A fitted model's guesses for possibly hypothetical materials (not simulated directly):

When C₁₀H₁₀BrF₆N₂P (P2₁/c) is calculated with ML-r2SCAN+SOC, the bandgap (r2SCAN, SOC included) is 3.88 eV.

We ran ML-r2SCAN+SOC on MgTl₆Br₈ (Fm-3m) and found that its bandgap (r2SCAN, SOC included) is 2.34 eV.

We ran ML-r2SCAN+SOC on K2TeS3 (P-3) and found that its bandgap (r2SCAN, SOC included) is 2.54 eV.

We ran ML-r2SCAN+SOC on PbLi₂Na₂O₄ (C2/m) and found that its bandgap (r2SCAN, SOC included) is 2.00 eV.

When Cs2Nb2P2S11 (P21/m) is calculated with ML-r2SCAN+SOC, the bandgap (r2SCAN, SOC included) is 1.69 eV.

When AgLu₂LiSe₄ (P2/m) is calculated with ML-r2SCAN+SOC, the bandgap (r2SCAN, SOC included) is 1.71 eV.

We ran ML-r2SCAN+SOC on TlCs₄BrAs₂ (P-6m2) and found that its bandgap (r2SCAN, SOC included) is 0.63 eV.

We ran ML-r2SCAN+SOC on La₄Ba₂SiN₂O₇ (P-42₁m) and found that its bandgap (r2SCAN, SOC included) is 2.16 eV.

When Th₂SbON (I-4m2) is calculated with ML-r2SCAN+SOC, the bandgap (r2SCAN, SOC included) is 0.47 eV.

We ran ML-r2SCAN+SOC on SnCdS₂ (P4) and found that its bandgap (r2SCAN, SOC included) is 1.43 eV.

When NaH2(AsH4) (C2/c) is calculated with ML-r2SCAN+SOC, the bandgap (r2SCAN, SOC included) is 3.67 eV.

When CsTmSeO4 (Cmcm) is calculated with ML-r2SCAN+SOC (remark: 4f levels left out), the bandgap (r2SCAN, SOC included) is 4.16 eV.

We ran ML-r2SCAN+SOC on TbLa₃O₆ (R-3) (remark: 4f levels left out) and found that its bandgap (r2SCAN, SOC included) is 4.36 eV.

We ran ML-r2SCAN+SOC on C₆H₈FeN₄As₃ (P-1) and found that its bandgap (r2SCAN, SOC included) is 1.23 eV.

We ran ML-r2SCAN+SOC on AgGa5Se8 (C2) and found that its bandgap (r2SCAN, SOC included) is 0.80 eV.

We ran ML-r2SCAN+SOC on TiCr3O6 (P21) and found that its bandgap (r2SCAN, SOC included) is 0.85 eV.

When Ca₃C₃Te (P-6m2) is calculated with ML-r2SCAN+SOC, the bandgap (r2SCAN, SOC included) is 1.04 eV.

When TaIBr₄ (Pmmn) is calculated with ML-r2SCAN+SOC, the bandgap (r2SCAN, SOC included) is 1.67 eV.

We ran ML-r2SCAN+SOC on WMgO₄ (Amm2) and found that its bandgap (r2SCAN, SOC included) is 2.28 eV.

We ran ML-r2SCAN+SOC on ZrAg₄Se₄ (P-1) and found that its bandgap (r2SCAN, SOC included) is 1.05 eV.

When Al₆Ge₄O₁₇ (Pm) is calculated with ML-r2SCAN+SOC, the bandgap (r2SCAN, SOC included) is 3.76 eV.

When Rb₃B₁₂H₁₂Cl (R-3m) is calculated with ML-r2SCAN+SOC, the bandgap (r2SCAN, SOC included) is 5.75 eV.

When YRbGeS₃ (P2₁/m) is calculated with ML-r2SCAN+SOC, the bandgap (r2SCAN, SOC included) is 1.42 eV.

When VMgAgS₄ (Cmcm) is calculated with ML-r2SCAN+SOC, the bandgap (r2SCAN, SOC included) is 1.09 eV.

We ran ML-r2SCAN+SOC on AuCa₃K₂Cs₅I₁₂ (P2₁/c) and found that its bandgap (r2SCAN, SOC included) is 3.58 eV.

We ran ML-r2SCAN+SOC on CuBiSe₂ (P3m1) and found that its bandgap (r2SCAN, SOC included) is 0.01 eV.

When CaKSb (P4/nmm) is calculated with ML-r2SCAN+SOC, the bandgap (r2SCAN, SOC included) is 1.98 eV.

We ran ML-r2SCAN+SOC on GaLaTe₃ (Ama2) and found that its bandgap (r2SCAN, SOC included) is 0.70 eV.

When Ba₉W₂OCN₁₀ (P-1) is calculated with ML-r2SCAN+SOC, the bandgap (r2SCAN, SOC included) is 2.01 eV.

When AsSbSe₂S₆ (P-1) is calculated with ML-r2SCAN+SOC, the bandgap (r2SCAN, SOC included) is 1.40 eV.

When MgPSeS₂ (C2/m) is calculated with ML-r2SCAN+SOC, the bandgap (r2SCAN, SOC included) is 2.86 eV.

We ran ML-r2SCAN+SOC on CuRhS2 (R-3m) and found that its bandgap (r2SCAN, SOC included) is 0.84 eV.